Estimates for ideal, clean interfaces

ML-estimated r²SCAN+rVV10 run on C2/m TiO(001) on P4mm BaTiO3(210) (remark: this method failed a lab check: work of separation) finished: work of separation per unit area = 2.71 J m⁻²
ML-estimated r²SCAN+rVV10 run on Pt(111)/TiSi2(010) (Fddd) finished: work of separation per unit area = 5.02 J m⁻²